Surrogate-model predictions

Pm-3m CoGa(110) on Pm-3m ScAl3(111) was studied in surrogate r2SCAN+rVV10, where its separation work equals 2.91 J m⁻². trigonal GeO2(10-11) on a BeS(110) substrate was studied in surrogate r2SCAN+rVV10, where its separation work equals 0.82 J m⁻². Within surrogate r2SCAN+rVV10, Cr5B3(101) on a fcc Co(100) substrate is found to have a separation work of 5.27 J m⁻². Within surrogate r2SCAN+rVV10, Fd-3m HfMo2(110) on Fm-3m Pd(111) is found to have a separation work of 5.21 J m⁻². Within surrogate r2SCAN+rVV10, Pm-3m NdZn(110) on P63/mmc MoSe2(0001) (remark: this method failed a lab check: work of separation) is found to have a separation work of 1.07 J m⁻². LaYO3(100) on a RbTmO2(0001) substrate was studied in surrogate r2SCAN+rVV10, where its separation work equals 0.28 J m⁻². Ga(010) on WO3(−101) (monoclinic tungsten trioxide structure) was studied in surrogate r2SCAN+rVV10 (remark: this method failed a lab check: a work of adhesion's change between two substrates), where its ideal work of separation (W_sep) equals 0.89 J m⁻². TiN(001) on Sr-terminated SrVO3(001) was studied in surrogate r2SCAN+rVV10 (remark: this method has passed no lab check, and failed one on pairs that react), where its ideal work of separation (W_sep) equals 0.93 J m⁻². MoP(0001) on an IrF3(0001) substrate was studied in surrogate r2SCAN+rVV10 (remark: this method failed a lab check: work of separation), where its separation work equals 4.09 J m⁻². Within surrogate r2SCAN+rVV10, P4/mmm TiAlN2(001) [rock salt (100)] on R-3m PtCoO2(0001) is found to have a separation work of 4.96 J m⁻². Pm-3m Ba3SnO(110) on Fd-3m LaMg2(110) was studied in surrogate r2SCAN+rVV10, where its separation work equals 0.84 J m⁻². MoN(11-20) on a Ba5Ta4O15(0001) substrate was studied in surrogate r2SCAN+rVV10 (remark: this method failed a lab check: work of separation), where its separation work equals 1.59 J m⁻². Within surrogate r2SCAN+rVV10, TaON(111) on a Ba2ZrO4(001) substrate is found to have a separation work of 0.63 J m⁻². Within surrogate r2SCAN+rVV10, In(001) on an Ag2BaGeS4(001) substrate (remark: this method failed a lab check: work of separation) is found to have a separation work of 0.71 J m⁻². Within surrogate r2SCAN+rVV10, Sr(111) on KTaO3(110) (remark: this method failed a lab check: a work of adhesion's change between two substrates) is found to have an ideal work of separation (W_sep) of 1.15 J m⁻². R-3c Ga2O3(10-11) on Fmmm Cs2P3(001) was studied in surrogate r2SCAN+rVV10, where its separation work equals 0.66 J m⁻². Within surrogate r2SCAN+rVV10, Zr2InN(0001) on a Sb2Se3(100) substrate (remark: this method failed a lab check: work of separation) is found to have a separation work of 3.02 J m⁻². Ni3S2(01-12) on a ScSe(100) substrate was studied in surrogate r2SCAN+rVV10, where its separation work equals 1.82 J m⁻². ScN(100) on an OsAl2(001) substrate was studied in surrogate r2SCAN+rVV10, where its separation work equals 3.74 J m⁻². Within surrogate r2SCAN+rVV10, P63/mmc AuSn(0001) on Pm-3m CuAu3(111) is found to have a separation work of 1.98 J m⁻². Pt(111) on a SrCl2(111) substrate was studied in surrogate r2SCAN+rVV10 (remark: this method failed a lab check: work of separation), where its separation work equals 0.81 J m⁻². KLaS2(10-14) on a WSe2(0001) substrate was studied in surrogate r2SCAN+rVV10, where its separation work equals 0.35 J m⁻². Within surrogate r2SCAN+rVV10, Sb2S3(100) on a Bi2In4S9(001) substrate is found to have a separation work of 0.5 J m⁻². Within surrogate r2SCAN+rVV10, Sm(0001) on a Hf(10-11) substrate is found to have a separation work of 2.72 J m⁻².